Estimates from a network trained on simulations for materials that may not exist

formula  method  remark  interface separation energy [J/m^2]
RuAl2 (001) grown on HfN (100)  ML-r2SCAN+rVV10  this method failed a lab check  2.59
ErMg (110) grown on YScO3 (110)  ML-r2SCAN+rVV10  this method failed a lab check  2.08
Ti (0001) grown on CrO2 (110)  ML-r2SCAN+rVV10  this method failed a lab check  6.30
CdCN2 (01-12) grown on SnO2 (101)  ML-r2SCAN+rVV10  this method failed a lab check  1.14
Tm2O2S (0001) grown on NaInSe2 (01-12), coincidence cell 2  ML-r2SCAN+rVV10  this method failed a lab check  0.32
NaHF2 (01-12) grown on AgInS2 (101)  ML-r2SCAN+rVV10  this method failed a lab check  0.37
Sr2ZnN2 (001) grown on Ge2As2Te5 (0001)  ML-r2SCAN+rVV10  this method failed a lab check  0.62
NbB (010) grown on Ti3InN (100)  ML-r2SCAN+rVV10  this method failed a lab check  4.79
SrCO3 (001) grown on ZrRu (110)  ML-r2SCAN+rVV10  this method failed a lab check  1.11
Bi2GeO5 (110) grown on CuBSe2 (110)  ML-r2SCAN+rVV10  this method failed a lab check  0.74
MgBr2 (0001) grown on GeS (100)  ML-r2SCAN+rVV10  this method failed a lab check  0.23
P6/mmm YGa2(10-11) on Fd-3m Si(100), fit 4  ML-r2SCAN+rVV10  this method failed a lab check  2.05
ZnAs2 (100) grown on InSe (0001) [P-6m2]  ML-r2SCAN+rVV10  this method failed a lab check  0.27
P4mm BaTiO3(100) on P63/mmc SrIn2P2(0001)  ML-r2SCAN+rVV10  this method failed a lab check  1.22
P6/mmm YSi2(10-10) on P-4m2 AlGaAs2(100) [zincblende (110)], fit 2  ML-r2SCAN+rVV10  this method failed a lab check  0.97
Y2C (0001) grown on MnIr (110)  ML-r2SCAN+rVV10  this method failed a lab check  3.52